Estimated by a model fitted to DFT

Task: estimate the ML-estimated r²SCAN+rVV10 result for a Ni3P (110) (I-4)/Dy (10-10) (P63/mmc) stack.
Answer: separation work 3.35 J/m^2

Task: estimate the ML-estimated r²SCAN+rVV10 result for a MnPt (110) (P4/mmm)/Cu2HgSiTe4 (110) (I-42m) stack (remark: this method failed a lab check: work of separation).
Answer: separation work 1.65 J/m^2

Task: estimate the ML-estimated r²SCAN+rVV10 result for a NiGe (101) (Pnma)/MgSc2S4 (110) (Fd-3m) stack (remark: this method failed a lab check: work of separation).
Answer: separation work 1.15 J/m^2

Task: estimate the ML-estimated r²SCAN+rVV10 result for a LiPb (11-20) (R-3m)/Co2MnSi (111) (Fm-3m) stack.
Answer: separation work 2.39 J/m^2

Q: What does ML-estimated r²SCAN+rVV10 give for an Ac (100) (Fm-3m)/MnSb (10-10) (P63/mmc) stack?
A: The separation work is 1.99 J/m^2.

Q: What does ML-estimated r²SCAN+rVV10 give for I-42d MgSiAs2(101) on I-42m Cu2ZnSiTe4(001)?
A: The separation work is 0.69 J/m^2.

Task: estimate the ML-estimated r²SCAN+rVV10 result for Fm-3m ThSe(100) on F-43m LuNiSb(110) (remark: this method failed a lab check: work of separation).
Answer: separation work 1.72 J/m^2

Q: What does ML-estimated r²SCAN+rVV10 give for a TiO2 (100) (P42/mnm)/BaZnOS (110) (Cmcm) stack?
A: The separation work is 1.17 J/m^2.

Task: estimate the ML-estimated r²SCAN+rVV10 result for Rh(001) on TiSi2(010) (C49 structure) (remark: this method has passed no lab check, and failed one on pairs that react).
Answer: ideal work of separation (W_sep) 5.4 J/m^2

Task: estimate the ML-estimated r²SCAN+rVV10 result for Ta-ended ε-TaN-structured TaN (0001) with an Ir (111) overlayer (remark: this method has passed no lab check, and failed one on pairs that react).
Answer: ideal work of separation (W_sep) 6.69 J/m^2

Task: estimate the ML-estimated r²SCAN+rVV10 result for a VB2 (10-12) (P6/mmm)/Mo3Si (111) (Pm-3n) stack.
Answer: separation work 4.95 J/m^2

Q: What does ML-estimated r²SCAN+rVV10 give for a Ta2Si (101) (I4/mcm)/CuAu3 (100) (Pm-3m) stack?
A: The separation work is 3.71 J/m^2.

Q: What does ML-estimated r²SCAN+rVV10 give for a NbIr3 (100) (Pm-3m)/ScAs (100) (Fm-3m) stack?
A: The separation work is 3.81 J/m^2.

Q: What does ML-estimated r²SCAN+rVV10 give for a CaF2 (110) (Fm-3m)/YTaO4 (001) (P2/c) stack?
A: The separation work is 1.04 J/m^2.

Q: What does ML-estimated r²SCAN+rVV10 give for a CoSi (110) (P213)/YAg (110) (Pm-3m) stack?
A: The separation work is 2.96 J/m^2.

Q: What does ML-estimated r²SCAN+rVV10 give for Fm-3m Ir(100) on P63mc BeO(10-10) (remark: this method failed a lab check: work of separation)?
A: The separation work is 1.47 J/m^2.

Q: What does ML-estimated r²SCAN+rVV10 give for R-3m Sb2Te2Se(0001) on I41/amd TiO2(101)?
A: The separation work is 0.26 J/m^2.

Task: estimate the ML-estimated r²SCAN+rVV10 result for a Fe3C (010) (Pnma)/TaB2 (0001) (P6/mmm) stack.
Answer: separation work 5.05 J/m^2

Task: estimate the ML-estimated r²SCAN+rVV10 result for a SiO2 (001) (P43212)/CaWO4 (001) (I41/a) stack.
Answer: separation work 2.23 J/m^2

Task: estimate the ML-estimated r²SCAN+rVV10 result for a Zr (10-10) (P63/mmc)/ScAlCO (01-12) (R-3m) stack (remark: this method failed a lab check: work of separation).
Answer: separation work 2.35 J/m^2

Task: estimate the ML-estimated r²SCAN+rVV10 result for a Cr3C2 (001) (Pnma)/CoAsS (010) (Pca21) stack (remark: this method failed a lab check: work of separation).
Answer: separation work 2.98 J/m^2

Task: estimate the ML-estimated r²SCAN+rVV10 result for a KLaTe2 (11-20) (R-3m)/Tb2O2Te (103) (I4/mmm) stack.
Answer: separation work 0.61 J/m^2

Q: What does ML-estimated r²SCAN+rVV10 give for Y2Si2O7 (111) with a Pt (001) overlayer (remark: this method failed a lab check: a work of adhesion's change between two substrates)?
A: The ideal work of separation (W_sep) is 1.04 J/m^2.

Task: estimate the ML-estimated r²SCAN+rVV10 result for a Ti2AlN (0001) (P63/mmc)/Nb3Pt (100) (Pm-3n) stack.
Answer: separation work 5.08 J/m^2

Q: What does ML-estimated r²SCAN+rVV10 give for a LaCd (110) (Pm-3m)/Cu3VSe4 (110) (P-43m) stack (remark: this method failed a lab check: work of separation)?
A: The separation work is 1.61 J/m^2.

Task: estimate the ML-estimated r²SCAN+rVV10 result for a Hf (0001) (P63/mmc)/CuAu3 (100) (Pm-3m) stack.
Answer: separation work 4.36 J/m^2

Task: estimate the ML-estimated r²SCAN+rVV10 result for P63/mmc MoTe2(0001) on Pmc21 AlGaN2(010) [wurtzite (10-10)].
Answer: separation work 0.5 J/m^2

Q: What does ML-estimated r²SCAN+rVV10 give for ReB2 (10−10) with an In (101) overlayer (remark: this method has passed no lab check, and failed one on pairs that react)?
A: The ideal work of separation (W_sep) is 2.52 J/m^2.

Task: estimate the ML-estimated r²SCAN+rVV10 result for a Co2FeSi (111) (Fm-3m)/Ta3N5 (001) (Cmcm) stack (remark: this method failed a lab check: work of separation).
Answer: separation work 3.59 J/m^2

Task: estimate the ML-estimated r²SCAN+rVV10 result for a K (111) (Im-3m)/Ag2ZnSiS4 (010) (Pc) stack (remark: this method failed a lab check: work of separation).
Answer: separation work 0.76 J/m^2

Q: What does ML-estimated r²SCAN+rVV10 give for Fd-3m Ti2C(110) on I4/m Ti4O5(101)?
A: The separation work is 3.82 J/m^2.

Q: What does ML-estimated r²SCAN+rVV10 give for a NbSb2 (001) (C2/m)/Ba2NF (0001) (R-3m) stack (remark: this method failed a lab check: work of separation)?
A: The separation work is 1.06 J/m^2.